Learned estimates of DFT results

Calculations on the point defect Na_{Cd} in Cd2SnSiAs4 (space group I-4) (in the growth that favours it most) with ML-r2SCAN+rVV10 with HSE06 band edges (remark: further charges may be stable) yield a defect formation energy with E_F halfway between the VBM and CBM of 0.89 eV.
With ML-r2SCAN+rVV10 with HSE06 band edges, we obtain for tetragonal HgCdTe2(001) [zincblende (100)] covered by cubic CoSi2(110) (remark: this method failed a lab check) a Schottky barrier Φ_n of -0.11 eV.
With ML-r2SCAN+rVV10, we obtain for non-crystalline (Al2O3)0.583(SiO2)0.25(B2O3)0.083(SrO)0.083 (remark: a learned potential made the glass) an E_form of -3.12 eV per atom.
With ML-DFT (r2SCAN), we obtain for Ra2MgSeO6 (space group P2_1/c) (remark: without LO-TO splitting) a highest Γ-point phonon frequency of 685 cm^-1.
Calculations on the point defect V_{O}^0 in SbIr2O6 (space group P-31m) (O-rich) with ML-DFT (r2SCAN) yield a formation enthalpy of 3.16 eV.
With an ML model of a dielectric-dependent hybrid+SOC, we obtain for the K0.5Ag0.5NbO3/Ba0.5Sr0.5TiO3 heterojunction (substrate: NdGaO3(001)) (remark: this method failed a lab check) a valence-band edge of the first layer above that of the second layer of 0.29 eV.
With ML-DFT (r2SCAN), we obtain for Ca2LaPaO6 (space group R3) a hole effective mass m_h* of 4.2 m0.
Calculations on non-crystalline (BaO)0.82(HfO2)0.18 with ML-DFT (r2SCAN) (remark: a learned potential made the glass) yield a dielectric constant κ (static) of 17.0.
With ML-DFT (r2SCAN), we obtain for a dilute Ru impurity in Mn (space group I-43m) a ΔH_sol (elemental solute reference) of -0.70 eV.
With ML-r2SCAN+rVV10, we obtain for non-crystalline (Al2O3)0.709(HfO2)0.239(ZrO2)0.051 (remark: a learned potential made the glass) an E_form of -3.32 eV per atom.
With ML-r2SCAN+rVV10, we obtain for LaPuO2I2 (space group P4mm) an electron effective mass m* of 9.3 m0.
Calculations on the point defect V_{O}^0 in BaLaRaRuO6 (space group R3) (O-rich) with ML-DFT (r2SCAN) yield a formation enthalpy of 4.02 eV.
With ML-r2SCAN+rVV10, we obtain for Sn(101)/monolayer PdS2 an unrelaxed interfacial cleavage energy of 0.43 J/m^2.
With ML-HSE06+SOC, we obtain for In0.375Al0.25Ga0.375As0.1875Sb0.8125/In0.875Ga0.125As on InP(110) (remark: this method failed a lab check) a valence-band edge of the first layer above that of the second layer of 0.64 eV.
Calculations on K6FeSb5O9 (space group P2_1) with ML-DFT (r2SCAN) yield an isotropic average of the lattice thermal conductivity tensor at 300 K without isotopic disorder (phonon Boltzmann equation, r2SCAN meta-GGA) of 0.65 W m⁻¹ K⁻¹.
Calculations on an a-Dy2O3/monolayer MoS2 stack with ML-r2SCAN with hybrid band edges (remark: a learned potential made the glass; this method failed a lab check; 4f levels left out) yield a conduction-band edge of the insulator above that of the semiconductor of 3.26 eV.